These calculated values have been blurred a little, so none is exact

approximate HSE06 run on o-HfO2 [Pca21], N_O substitutional defect immediately neighbouring the Y-on-Hf substitution (remark: N_O–Y_Hf(+4) has rearranged away from the named sites; N_O–Y_Hf(+4) may not be converged; the host may rearrange around N_O(+7); N_O(+7) may not be converged; the host may rearrange around Y_Hf(+1)) finished: binding energy for E_F pinned at the host's own trapped hole's level = 0.34 eV